Surrogate-model predictions

AlAs [F-43m], Si migration by the interstitial mechanism, zinc-blende, charge +4
functional: ML-predicted HSE
migration barrier: 2.08 eV

tetragonal zirconium oxide, interstitial silver (Ag_i) diffusion, charge state 0
functional: ML-HSE
migration barrier: 1.36 eV

GaSb [F-43m], Ag migration by the vacancy mechanism, zinc-blende, on Ga's site, paired with a vacancy of Ga, charge +1
functional: surrogate HSE
migration barrier: 1.51 eV

hexagonal lanthanum(III) oxide, sulfur–vacancy pair moving on the oxygen sublattice, charge state -2
functional: estimated r²SCAN
migration barrier: 2.96 eV

3C-silicon carbide, interstitial cobalt (Co_i) diffusion, charge state +3
functional: ML-predicted r²SCAN
migration barrier: 3.58 eV

bixbyite indium sesquioxide, interstitial ruthenium (Ru_i) diffusion, charge state +1
functional: surrogate r²SCAN
migration barrier: 1.28 eV

α-quartz germanium oxide, interstitial selenium (Se_i) diffusion, charge state +4
functional: ML-estimated r²SCAN
migration barrier: 1.31 eV

diamond-cubic germanium, silicon–vacancy pair moving on the germanium sublattice, charge state -2
functional: surrogate HSE
migration barrier: 1.25 eV

orthorhombic yttrium trifluoride, interstitial antimony (Sb_i) diffusion, charge state +5
functional: ML-HSE
migration barrier: 2.34 eV

zincblende zinc(II) selenide, hafnium–vacancy pair moving on the zinc sublattice, charge state 0
functional: surrogate r²SCAN
migration barrier: 1.63 eV

fcc gold, germanium–vacancy pair moving on the gold sublattice
functional: estimated r²SCAN
migration barrier: 0.29 eV

zincblende indium(III) phosphide, interstitial nickel (Ni_i) diffusion, charge state 0
functional: ML-predicted HSE
migration barrier: 0.7 eV

bixbyite scandium(III) oxide, selenium–vacancy pair moving on the oxygen sublattice, charge state 0
functional: ML-estimated r²SCAN
migration barrier: 3.13 eV